intermetallic CaPdSn (space group Pnma)
functional: ML-DFT-r2SCAN
bulk resistivity times mean free path along the axis where the product is largest: 26 ×10⁻¹⁶ Ω m²

Ca4PtF (calcium platinum fluoride) (space group Cmcm)
functional: ML-DFT-r2SCAN
bulk resistivity times mean free path along the axis where the product is largest: 51 ×10⁻¹⁶ Ω m²

Ca2WCrSi2N (space group Cm)
functional: ML-DFT-r2SCAN
bulk resistivity times mean free path along the axis where the product is largest: 89 ×10⁻¹⁶ Ω m²

intermetallic WRh2Cu (space group Pmmn)
functional: ML-DFT-r2SCAN
bulk resistivity times mean free path along the axis where the product is largest: 20 ×10⁻¹⁶ Ω m²

intermetallic CaPt2Al (space group Pmmn)
functional: ML-DFT-r2SCAN
bulk resistivity times mean free path along the axis where the product is largest: 47 ×10⁻¹⁶ Ω m²

Li2Ca10InGe4Au14 (space group P2/m)
functional: ML-DFT-r2SCAN
bulk resistivity times mean free path along the axis where the product is largest: 39 ×10⁻¹⁶ Ω m²

intermetallic SrAgIn2 (space group P4/mmm)
functional: ML-DFT-r2SCAN
bulk resistivity times mean free path along the axis where the product is largest: 16 ×10⁻¹⁶ Ω m²

intermetallic Mg2GaSn (space group P4/mmm)
functional: ML-DFT-r2SCAN
bulk resistivity times mean free path along the axis where the product is largest: 9 ×10⁻¹⁶ Ω m²

La6Cr4Cu2P3F6 (space group R-3m)
functional: ML-DFT-r2SCAN
bulk resistivity times mean free path along the axis where the product is largest: 322 ×10⁻¹⁶ Ω m²

MgSrAu2 (space group P4/mmm)
functional: ML-DFT-r2SCAN
bulk resistivity times mean free path along the axis where the product is largest: 14 ×10⁻¹⁶ Ω m²

intermetallic AgCu6Ga2 (space group Immm)
functional: ML-DFT-r2SCAN
bulk resistivity times mean free path along the axis where the product is largest: 13 ×10⁻¹⁶ Ω m²

Co4Sb3S5 (space group R3)
functional: ML-DFT-r2SCAN
bulk resistivity times mean free path along the axis where the product is largest: 90 ×10⁻¹⁶ Ω m²

CdSnTe (cadmium tin telluride) (space group P3m1)
functional: ML-r²SCAN+rVV10
bulk resistivity times mean free path along the axis where the product is largest: 38 ×10⁻¹⁶ Ω m²

intermetallic ScYIn (space group P6_3/mmc)
functional: ML-DFT-r2SCAN
bulk resistivity times mean free path along the axis where the product is largest: 24 ×10⁻¹⁶ Ω m²

Ni3ScAs (nickel scandium arsenide) (space group Pmmn)
functional: ML-DFT-r2SCAN
bulk resistivity times mean free path along the axis where the product is largest: 27 ×10⁻¹⁶ Ω m²

CaInBi4 (space group Cmcm)
functional: ML-r²SCAN+rVV10
bulk resistivity times mean free path along the axis where the product is largest: 20 ×10⁻¹⁶ Ω m²